ML estimates for possibly hypothetical materials:

Hf5Ga3 on a β-Ga2O3 (-201) substrate; ML-r²SCAN; interface energy: -2.8 J/m²
BeY7Ag2GeSi6As3 [R3m], neutral Y vacancy defect (Vac_Y), in the yttrium-rich limit; ML-r²SCAN; formation energy: 4.7 eV
Y2Rh5Ga4 [Fmmm]; ML-r²SCAN; formation energy: -0.8 eV/atom
Fm-3m Mg2Si(110) on Pm-3m TlBr(100); ML-r2SCAN+rVV10 (remark: this method failed a lab check); work of separation: 0.5 J/m²
Tl10IrAuI2Cl14 [P-1]; ML-r2SCAN+rVV10; mean electron effective mass: 4 m_e
Mg3In2O6 [R3m]; ML-r²SCAN (remark: without LO-TO splitting); highest zone-center phonon frequency: 665 cm-1
Rh4Pt4Ga [I4/mmm]; ML-r²SCAN; predicted band gap: 0.0 eV
CaBeTi2O6 [Fdd2]; ML-r²SCAN; static dielectric constant: 24
Y7V2Ti2 [Cm]; ML-r²SCAN; predicted band gap: 0.0 eV
amorphous Si61La34Al5 oxynitride with 40% N; ML-r2SCAN+rVV10 (remark: a learned potential made the glass); formation energy: -2.5 eV/atom
Nb4InSb4Rh6 [P-31m]; ML-r²SCAN; shear modulus: 48 GPa
Mo3Mg on amorphous HfO2; ML-r²SCAN (remark: a learned potential made the glass; this method failed a lab check); effective work function: 3.4 eV
bct indium, dilute La impurity; ML-r²SCAN; heat of solution from its element: -1.9 eV
(110) NH4Cd2F5 surface [P21/m], from the bulk band edges; ML-HSE; ionization energy: 9.1 eV
MgCr3O(PO4)3 [P1]; ML-HSE; formation energy: -2.4 eV/atom
amorphous Sb65Y19La16 oxynitride with 29% N; ML-r²SCAN (remark: a learned potential made the glass); predicted gap with tail states: 2.3 eV